Ga$_{2}$FeHg$_{4}$S$_{8}$ [P-1, triclinic] by ML-r²SCAN -> splitting of the top two valence bands 0.612 eV
FrMnF$_{3}$ [R-3m, rhombohedral] by ML-r2SCAN+U shifted to the HSE06 gap -> constringence 73